- Cu11Al9 (P2/m, #10): ML-r²SCAN predicted VBM–CBM gap 0.0 eV
- ZnVC2 (Cmcm): ML-r²SCAN predicted VBM–CBM gap 0.0 eV
- Ni2GaSi (Pmna): ML-r²SCAN predicted VBM–CBM gap 0.0 eV
- NiIr5 (C2/m, #12): ML-revTPSS predicted VBM–CBM gap 0.0 eV
- CrZn3P4 (P-1, #2): ML-r2SCAN+rVV10 predicted VBM–CBM gap 0.0 eV
- HfZrRh2 (Im-3m): ML-r²SCAN predicted VBM–CBM gap 0.0 eV
- Pd3AgAu (R-3): ML-r²SCAN predicted VBM–CBM gap 0.0 eV
- CaCu4GeGa2 (R-3m, #166): ML-r²SCAN predicted VBM–CBM gap 0.0 eV
- Ti6Ir5Pd (C2/m): ML-r²SCAN predicted VBM–CBM gap 0.0 eV
- AlZr2S4 (Fd-3m, #227): ML-r²SCAN predicted VBM–CBM gap 0.0 eV
- GaRh3Sb8 (P2/m, #10): ML-r²SCAN predicted VBM–CBM gap 0.0 eV
- ScMgSn (I4/mmm): ML-r²SCAN predicted VBM–CBM gap 0.0 eV